Surrogate-model predictions

When K on Hf's site next to interstitial H in HfO2 (Pca21) is calculated with ML-predicted hybrid DFT (HSE06) (remark: shallow levels aren't counted), the transition level ε(+/0) measured from the VBM is 0.88 eV.